Formula	Space group	System	Functional	Remark	Result
CaAs₂O₆	P3̄1m	Au substituting for O	ML-HSE06 hybrid DFT	further charges may be stable	(−/0) level relative to the valence band maximum 4.10 eV
(110) LaScO₃ surface	Pnma	from the bulk band edges	ML-r2SCAN meta-GGA	-	IP 5.35 eV
Sr5Nb2SnO12	P-1	-	ML-r2SCAN meta-GGA	-	electronic contribution to the dielectric constant 4.14
Tb2Se3	Fddd	(010) surface, from the bulk band edges	ML-r²SCAN+rVV10	4f levels left out	IP 5.54 eV
BaY2Te4	I-42d	at 300 K	ML-r²SCAN+rVV10	-	lattice thermal conductivity without isotope scattering 0.83 W m-1 K-1
Zn2Se3	P1	-	ML-r2SCAN meta-GGA	-	valence-band hole effective mass 0.84 mₑ
AlP/GaAs₁₋ₓPₓ (x = 0.5) heterostructure, (110) orientation, at the in-plane lattice constant of GaAs	-	-	ML-HSE06 + SOC	this method failed a lab check	conduction band lineup (GaAs₀.₅P₀.₅ measured from AlP) 0.38 eV
AgC₃O₃N₂H₃S	P2₁/c	-	ML-r²SCANh	-	enthalpy of formation -0.33 eV per atom
KScSiS₄	Pnma	neutral S-site vacancy, S-rich	ML-r2SCAN meta-GGA	-	formation energy E_f 2.66 eV
Ba₄AgSeTe₂	P4/mmm	-	ML-r²SCAN+rVV10	-	predicted Eg 0.00 eV
InSiPS	Pmn2₁	-	ML-TASK	-	predicted Eg 1.43 eV
MgPd₉Ga₂	P4/mmm	neutral Ga-site vacancy, Ga-rich	ML-r2SCAN meta-GGA	-	formation energy E_f 2.87 eV
Ca₃MgBr₂Cl₆	C2/m	-	ML-r²SCAN+rVV10	-	shear modulus G 10.1 GPa
AgGa3As2Se2	P-4m2	W on Ga's site, in the growth that favours it most	ML-r²SCAN with HSE06 band edges	further charges may be stable	ΔHf (EF = E_VBM + Eg/2) 2.76 eV
(100) WAlSi₂ surface	P4₂/mnm	-	ML-r2SCAN meta-GGA	-	electron work function 4.61 eV
Nb₂RhPt	I4/mmm	-	ML-r2SCAN meta-GGA	-	predicted Eg 0.00 eV
LaGaₓLu₁₋ₓO₃ (x = 0.5)/SrZrₓTi₁₋ₓO₃ (x = 0.75) heterostructure, (001) orientation, at the in-plane lattice constant of KTaO₃	-	-	an ML model of a dielectric-dependent hybrid + SOC	this method failed a lab check	conduction band lineup (SrZr₀.₇₅Ti₀.₂₅O₃ measured from LaGa₀.₅Lu₀.₅O₃) -2.33 eV
NaKB2Br8	R-3	-	ML-r²SCAN+rVV10	-	enthalpy of formation -1.03 eV per atom
C₆H₅NO₄S	P2₁/c	-	ML-r2SCAN meta-GGA	-	bulk modulus 13.6 GPa
Y₄ZnN₃	P6₃/mmc	-	ML-r2SCAN meta-GGA	-	plasma energy ħω_p 2.85 eV
a-Ba₀.₆P₀.₄O₁.₆ on a monolayer MoS₂ substrate	-	-	ML-r²SCAN with hybrid band edges	a learned potential made the glass; this method failed a lab check	conduction band lineup (Ba₀.₆P₀.₄O₁.₆ measured from MoS₂) 3.77 eV
SnAl4O7	Pmn21	N on O's site, in the growth that favours it most	ML-r²SCAN with HSE06 band edges	further charges may be stable	ΔHf (EF = E_VBM + Eg/2) 2.43 eV
monolayer WSSe (Se side down) contacted by NiSi₂(111)	-	-	ML-r²SCAN+rVV10	-	ideal work of separation (unrelaxed) 0.36 J/m^2
Bi2MgO6	P321	-	ML-r2SCAN meta-GGA	-	predicted Eg 0.53 eV